1. hexagonal rhodium silicide Rh3Si (P6_3/mmc): ML-r2SCAN, quasi-harmonic to first order mean linear thermal expansion at 300 K by r2SCAN 9.9 10⁻⁶/K
2. monoclinic chromium sulfide Cr3S4 (C2/m): ML-r2SCAN mean linear thermal expansion at 300 K 11.7 ppm/K
3. orthorhombic titanium niobium molybdenum oxide Ti3Nb3Mo2O13 (Pbcn): ML-r2SCAN mean linear thermal expansion at 300 K 4.5 ppm/K
4. monoclinic zinc cobalt nickel oxide ZnCo4NiO8 (P2_1): ML-r2SCAN, quasi-harmonic to first order mean linear thermal expansion at 300 K by r2SCAN 5.9 10⁻⁶/K
5. hexagonal intermetallic Sc5Sn3 (P6_3/mcm): ML-r2SCAN, quasi-harmonic to first order mean linear thermal expansion at 300 K by r2SCAN 11.0 10⁻⁶/K
6. Sc3Zr6C8 (P1): ML-r2SCAN, quasi-harmonic to first order mean linear thermal expansion at 300 K by r2SCAN 6.2 10⁻⁶/K
7. BaLaC4 (I41/amd): ML-r2SCAN mean linear thermal expansion at 300 K 11.0 ppm/K
8. rhombohedral nickel oxide Ni3O (R-3c): ML-r2SCAN mean linear thermal expansion at 300 K 11.3 ppm/K
9. VCrGe2 (C2/m): ML-r2SCAN, quasi-harmonic to first order mean linear thermal expansion at 300 K by r2SCAN 13.2 10⁻⁶/K
10. cubic ordered K0.25Li2.75P (Pm-3m): ML-r2SCAN+rVV10, quasi-harmonic to first order mean linear thermal expansion at 300 K by r2SCAN 32.0 10⁻⁶/K
11. tetragonal intermetallic Co4Ni3Pd (P4/mmm): ML-r2SCAN mean linear thermal expansion at 300 K 12.2 ppm/K
12. rhombohedral lithium germanide Li5Ge2 (R-3m): ML-r2SCAN mean linear thermal expansion at 300 K 29.6 ppm/K